Estimated by a model fitted to DFT

The In_Zn-Si_Se complex in sphalerite ZnSe was studied in ML-estimated HSE06, where its fixed-charge binding energy (q = -1) equals 1.22 eV.
A nearest-neighbor pair of P replacing a Si atom and Ga in place of one Si atom in c-Si was studied in ML-predicted HSE06, where its complex binding energy for total charge 0 equals 0.78 eV.
Within surrogate HSE06, the Ge_Ga-Cu_i pair in zinc-blende GaP is found to have a neutral-state association energy of 1.12 eV.
Si at a site normally held by As with Zr substituting for Ga as its nearest neighbour in zinc-blende GaAs was studied in surrogate HSE06, where its equilibrium binding energy at the valence band's top equals 0.4 eV.
Within ML-estimated HSE06, a single Se atom replacing O paired with a single Ca atom replacing Ga at nearest-neighbour distance in β-Ga2O3 is found to have a binding energy of the neutral pair of 0.91 eV.
Interstitial C immediately neighbouring Al at a site normally held by Ge in diamond-cubic Ge was studied in ML-estimated HSE06, where its binding energy in the neutral charge state equals 1.07 eV.
Within ML-predicted HSE06, La substituting for Si and a vacancy left by a missing N atom side by side in Si2N2O (space group Cmc21) is found to have a binding energy (attraction positive) for La_Si(-1) + v_N(+1) → La_Si–v_N(0) of 3.35 eV.
Within ML-HSE06, Be occupying one C site adjacent to an interstitial O atom in diamond (C) is found to have a binding energy (positive if they attract) (Be_C(+1) + O_i(0) → Be_C–O_i(+1)) of 4.58 eV.
Within ML-predicted HSE06, Ga on In's site next to Ga on P's site in zinc-blende InP is found to have a binding energy associated with Ga_In(0) + Ga_P(+1) → Ga_In–Ga_P(+1) of 0.46 eV.
Ta substituting for Hf as a nearest neighbour of the Ta_Hf substitutional defect in HfZrO4 (space group Pc) (an ordered alloy) was studied in surrogate HSE06, where its defect-pair binding energy for Ta_Hf(0) + Ta_Hf(0) → Ta_Hf–Ta_Hf(0) equals 0.23 eV.
A complex of one Sc atom in place of a host Hf atom and Re on the Hf sublattice at nearest-neighbour separation in polar orthorhombic HfO2 (space group Pca21) was studied in ML-predicted HSE06, where its binding energy of the -3 complex equals -0.17 eV.
A nearest-neighbor pair of bromine replacing an oxygen atom and beryllium on the tin site in alpha-SnO was studied in estimated HSE06, where its neutral complex dissociation energy equals 0.95 eV.
Within surrogate HSE06, one Fe atom in an interstitial position immediately neighbouring an extra O atom between lattice sites in wurtzite AlN is found to have a Fermi-level-dependent binding energy at mid-gap of 1.2 eV.
Within estimated HSE06, a complex of B on the Ca site and Y on the Ca site in cubic CaF2 is found to have a reaction energy gain for B_Ca(-2) + Y_Ca(-1) → B_Ca–Y_Ca(-3) of 0.94 eV.
Within ML-predicted HSE06, the C-on-N substitution directly beside Se occupying one N site in β-Si3N4 is found to have a complex binding energy with E_F at the valence band's top of -0.23 eV.
Within ML-predicted HSE06, lutetium replacing a silicon atom next to tin at a silicon site in α-quartz SiO2 is found to have a reaction energy gain for Lu_Si(-1) + Sn_Si(-1) → Lu_Si–Sn_Si(-2) of -1 eV.
La on Zn's site next to Si on Ga's site in InGaZnO4 (space group P2/m) (an ordered alloy) was studied in ML-HSE06, where its binding energy of the complex formed via La_Zn(+1) + Si_Ga(+1) → La_Zn–Si_Ga(+2) equals -0.13 eV.
A nearest-neighbor pair of an Y_B substitution and Si replacing a B atom in cubic BN was studied in estimated HSE06, where its binding energy evaluated at the valence band's top equals -0.36 eV.
A complex of a C atom occupying a La site and Re on the La site in hexagonal La2O3 was studied in estimated HSE06, where its binding energy in the neutral charge state equals 2.03 eV.
The nearest-neighbour pair of the Fe interstitial and C at a site normally held by N in wurtzite GaN (space group P63mc) was studied in surrogate HSE06, where its binding energy (positive if they attract) (C_N(-1) + Fe_i(+2) → C_N–Fe_i(+1)) equals 1.94 eV.
S in place of one C atom beside a Bi atom occupying a Si site in 4H-SiC was studied in surrogate HSE06, where its binding energy (positive if they attract) (Bi_Si(+1) + S_C(+2) → Bi_Si–S_C(+3)) equals -1.18 eV.
The Ta-on-Zr substitution immediately neighbouring one Ti atom in place of a host Zr atom in monoclinic ZrO2 was studied in surrogate HSE06, where its binding energy (positive if they attract) (Ta_Zr(0) + Ti_Zr(-1) → Ta_Zr–Ti_Zr(-1)) equals 0.09 eV.
Within ML-estimated HSE06, one Re atom in place of a host Ga atom as a nearest neighbour of Hf substituting for In in In0.5Ga0.5As, with In and Ga in alternate (001) planes (the real alloy is mostly random) is found to have a Fermi-level-dependent binding energy at the conduction band's bottom of 0.13 eV.
Zinc at an indium site beside selenium substituting for oxygen in bixbyite In2O3 was studied in surrogate HSE06, where its binding energy (positive if they attract) (between neutral defects) equals 1.38 eV.
One N atom in an interstitial position adjacent to Si at a site normally held by Al in α-Al2O3 was studied in ML-predicted HSE06, where its binding energy (positive if they attract) (Si_Al(+1) + N_i(+2) → Si_Al–N_i(+3)) equals -0.61 eV.
Within ML-predicted HSE06, the nearest-neighbour pair of the F interstitial and the Ba-on-Zn substitution in zincite (ZnO) is found to have a binding energy (positive if they attract) (Ba_Zn(0) + F_i(+1) → Ba_Zn–F_i(+1)) of 0.49 eV.
A complex of fluorine at an oxygen site and a Mn_i interstitial in rhombohedral LaAlO3 was studied in ML-HSE06, where its binding energy when E_F lies at the valence band's top equals -0.59 eV.
Within surrogate HSE06, the Mn interstitial next to the Te-on-O substitution in fluorite CeO2 is found to have a binding energy associated with Te_O(0) + Mn_i(+1) → Te_O–Mn_i(+1) of 0.65 eV.
Within ML-HSE06, a single Mg atom replacing Sn as a nearest neighbour of one Cu atom in an interstitial position in tetragonal rutile SnO2 is found to have a binding energy (positive if they attract) (between neutral defects) of 4.92 eV.
A complex of an I_O substitution and La substituting for Ti in tetragonal SrTiO3 was studied in ML-estimated HSE06, where its binding energy (Fermi level at the conduction band's bottom) equals 0.11 eV.
Si substituting for Cd next to a Co_i interstitial in zinc-blende CdTe (space group F-43m) was studied in estimated HSE06, where its association energy for Si_Cd(+2) + Co_i(+1) → Si_Cd–Co_i(+3) equals -0.57 eV.
Within ML-estimated HSE06, Si on Be's site next to interstitial Cl in wurtzite BeO is found to have a fixed-charge binding energy for Si_Be(+2) + Cl_i(-1) → Si_Be–Cl_i(+1) of 2.58 eV.